Estimates from a network trained on simulations for possibly hypothetical materials (not simulated directly).

## BiPZn$_{2}$ [#122], (105) surface
ML-r2SCAN+rVV10 results
ionization potential (IP): 4.5 eV

## LiBeGaAs2 [P-4m2], (112) surface
ML-r2SCAN results
ionization potential (IP): 4.6 eV

## Ag$_{2}$Ga$_{6}$P$_{4}$Pm$_{2}$Se$_{7}$ [#115], (001) surface
ML-r2SCAN results
remark: 4f levels left out
ionization potential (IP): 5.1 eV

## Ca$_{4}$Nb$_{6}$O$_{19}$ [#197], (100) surface
ML-r2SCAN results
ionization potential (IP): 7.0 eV

## Bi$_{2}$CuS$_{5}$Sb [#36], (010) surface
ML-r2SCAN results
ionization potential (IP): 5.3 eV

## Pb2TiO4 [P42/mbc], (001) surface
ML-r2SCAN results
ionization potential (IP): 4.6 eV

## F$_{6}$GeTe [#198], (100) surface
ML-r2SCAN results
ionization potential (IP): 8.7 eV

## Br$_{2}$ClRb$_{3}$ [#164], (10-10) surface
ML-r2SCAN results
ionization potential (IP): 5.7 eV

## LaN$_{4}$Rb$_{2}$Re [#82], (103) surface
ML-r2SCAN results
ionization potential (IP): 2.6 eV

## CClK$_{3}$S$_{3}$ [#167], (0001) surface
ML-r2SCAN results
ionization potential (IP): 4.8 eV

## CaFeO$_{6}$Te [#5], (001) surface
ML-r2SCAN results
ionization potential (IP): 4.4 eV

## LuSn2ON3 [Pmm2], (001) surface
ML-r2SCAN results
ionization potential (IP): 5.6 eV

## KNa$_{3}$O$_{5}$Tc [#12], (111) surface
ML-r2SCAN results
ionization potential (IP): 2.2 eV

## BNaO$_{4}$Si [#1], (100) surface
ML-r2SCAN results
ionization potential (IP): 6.5 eV

## GeInPSi [#9], (010) surface
ML-r2SCAN+rVV10 results
ionization potential (IP): 5.2 eV

## CoNaO$_{4}$P [#14], (011) surface
ML-r2SCAN results
ionization potential (IP): 5.2 eV